ML estimates for real and hypothetical materials (not calculations):

La5B3 (P-1) by ML-DFT-r2SCAN → rms Fermi velocity 2.1 ×10⁵ m/s
OZn3 (R-3m, rhombohedral) by ML-DFT-r2SCAN → rms Fermi velocity 9 ×10⁵ m/s
La2YRhIn (P4/mmm, tetragonal) by ML-DFT-r2SCAN → rms Fermi velocity 3.7 ×10⁵ m/s
La3NiN (P4/mbm, tetragonal) by ML-r2SCAN+rVV10 → rms Fermi velocity 3.2 ×10⁵ m/s
FeAl2S6 (P-31m, trigonal) by ML-r2SCAN+U → rms Fermi velocity 2.6 ×10⁵ m/s
La2Pt3Bi3 (P41212) by ML-r2SCAN+rVV10 → rms Fermi velocity 3.7 ×10⁵ m/s
Ti2IrPt5 (Pbam, orthorhombic) by ML-DFT-r2SCAN → rms Fermi velocity 3.6 ×10⁵ m/s
Zr2TaPd7Pt6 (P-62m, hexagonal) by ML-DFT-r2SCAN → rms Fermi velocity 4.0 ×10⁵ m/s
PrYH6 (Fm-3m, cubic) by ML-DFT-r2SCAN → rms Fermi velocity 4.1 ×10⁵ m/s
Sm3Mg5ScP6Ir8 (P2_1/c, monoclinic) by ML-DFT-r2SCAN → rms Fermi velocity 3.4 ×10⁵ m/s
YTa7Sn7Rh2 (Fd-3m, cubic) by ML-DFT-r2SCAN → rms Fermi velocity 2.5 ×10⁵ m/s
Zr3ZnAu2Al3 (I4/m, tetragonal) by ML-DFT-r2SCAN → rms Fermi velocity 3.4 ×10⁵ m/s
BaZnC (C2, monoclinic) by ML-DFT-r2SCAN → rms Fermi velocity 3.6 ×10⁵ m/s
HfScMgGa (F-43m, cubic) by ML-DFT-r2SCAN → rms Fermi velocity 3.5 ×10⁵ m/s
AlZn4Ga4Co7 (P4/nbm, tetragonal) by ML-DFT-r2SCAN → rms Fermi velocity 4.2 ×10⁵ m/s
Yb6Ta4Fe6Si2N3 (Pmm2, orthorhombic) by ML-DFT-r2SCAN → rms Fermi velocity 1.2 ×10⁵ m/s
Yb4Au10Ag21 (C2/m, monoclinic) by ML-DFT-r2SCAN → rms Fermi velocity 5.4 ×10⁵ m/s
NdSn5S6 (C2/m, monoclinic) by ML-DFT-r2SCAN → rms Fermi velocity 5.0 ×10⁵ m/s
Y4Al5Si4C2 (I4/mmm, tetragonal) by ML-DFT-r2SCAN → rms Fermi velocity 4.6 ×10⁵ m/s
HfPd2Au (P4/mmm, tetragonal) by ML-DFT-r2SCAN → rms Fermi velocity 6.5 ×10⁵ m/s
YSe2S (Cmcm, orthorhombic) by ML-r2SCAN+rVV10 → rms Fermi velocity 13 ×10⁵ m/s
Ca3RhZn8 (R3m, rhombohedral) by ML-DFT-r2SCAN → rms Fermi velocity 4.4 ×10⁵ m/s
Zr6Rh7As16 (Fm-3m) by ML-DFT-r2SCAN → rms Fermi velocity 2.9 ×10⁵ m/s
Sc9NiTe10Se7 (I-4, tetragonal) by ML-r2SCAN+rVV10 → rms Fermi velocity 3.9 ×10⁵ m/s